Compound	Symmetry	Case	Theory	Remark	Result
Li6LaSb3	#166	-	ML-DFT-r2SCAN	-	electronic permittivity 11.3
fcc Ag	-	Zr as a dilute alloying solute	ML-DFT-r2SCAN	-	heat of solution from its element 0.39 eV
Pd3Fe/amorphous HfO2 interface, with 4.5 O/nm² at the interface	-	-	ML-DFT-r2SCAN	a learned potential made the glass; this method failed a lab check	effective work function 5.59 eV
V64Ga31O32Sb	#187	-	ML-DFT-r2SCAN	-	formation energy -1.24 eV per atom
La2Ni3 on GaAs(110)	-	-	ML-DFT-r2SCAN	-	interface energy -1.72 J/m²
MgTi2Nb3Ga2	R3	-	ML-DFT-r2SCAN	-	bulk modulus 130 GPa
Ba3SiSbIr2	#63	-	ML-DFT-r2SCAN	-	bulk modulus 48.2 GPa
Ca3GeH2	#63	Na_Ca	an ML model of the study of a defect (r2SCAN, against HSE06's band edges, with one trapped carrier's self-interaction removed)	further charges may be stable	defect's formation energy in mid-gap, under the growth that favours it 0.48 eV
K2CoNpO6	#9	-	ML-HSEsol	-	electronic permittivity 4.13
SiO2/HfO2 (amorphous, oxide dipole layer with Ta/Lu = 75/25)	-	-	ML-DFT-r2SCAN	a learned potential made the glass; this method failed a lab check; the HfO2 is largely crystalline	threshold shift -0.084 V
PrTaO4	#88	-	ML-DFT-HSE06	4f levels left out	estimated band gap 6.28 eV
cubic ScNiBi(110) covered by cubic PbS(110)	-	-	ML-r2SCAN+rVV10 with HSE06 band edges	-	valence offset (film less substrate) -1.07 eV